Surrogate-model predictions

Fm-3m YB12(110) on Fd-3m Ca2Nb2O7(110) was studied in estimated r2SCAN+rVV10 (remark: this method failed a lab check: work of separation), where its work of separation equals 1.43 J/m².

Within estimated r2SCAN+rVV10, In(101) on top of BaSO4(100) (baryte structure) (remark: this method failed a lab check: a work of adhesion's change between two substrates) is found to have a work of separation of 0.4 J/m².

Within estimated r2SCAN+rVV10, rhombohedral KErS2(10-11) covered by anti-ThCr2Si2-type Gd2BiO2(001) (remark: this method failed a lab check: work of separation) is found to have a work of separation of 1.46 J/m².

Within estimated r2SCAN+rVV10, cubic CaTe(100) covered by cubic KMgF3(100) is found to have a work of separation of 0.45 J/m².